# Properties predicted by machine learning for real and hypothetical materials

Ra2SrSm6O12 (space group P42/n); ML-r²SCANh (remark: without LO-TO splitting); maximum zone-center phonon frequency (no LO-TO splitting): 611 cm⁻¹
NdTbGaScO₆ (space group No. 2); ML-HSE (remark: without LO-TO splitting); maximum zone-center phonon frequency (no LO-TO splitting): 686 cm⁻¹